Q: What does ML-r2SCAN meta-GGA give for Mn3Ag(110) surface in Cmm2?
A: The H adsorption energy (r2SCAN) is -0.5 eV.

Q: What does ML-r2SCAN meta-GGA give for Ca3Sc2Sb4 in Pnma?
A: The E_form is -1.2 eV per atom.

Task: estimate the ML-r2SCAN+D4 result for MoRu2 in P-3m1.
Answer: predicted band gap 0.0 eV

Task: estimate the ML-r2SCAN meta-GGA result for GaRu on amorphous HfSiO4 (remark: a learned potential made the glass).
Answer: work of adhesion Wad for rigid separation 0.5 J m-2

Q: What does ML-r2SCAN meta-GGA give for the (01-2) surface of La7Nb3Te4O30 in P-1?
A: The specific surface energy is 0.9 J m-2.

Task: estimate the ML-r2SCAN+rVV10 result for amorphous 63ZrO2-21SrO-16HfO2 (mol%) (remark: a learned potential made the glass).
Answer: ρ 5.8 g/cm3

Task: estimate the ML-r2SCAN meta-GGA result for amorphous Ta47Si31Al12Ru10 oxide (remark: a learned potential made the glass).
Answer: predicted bandgap with tail states 3.2 eV

Q: What does ML-r2SCAN meta-GGA give for Ta3In4SbO16 in P4mm?
A: The hole mass is 2.1 m₀.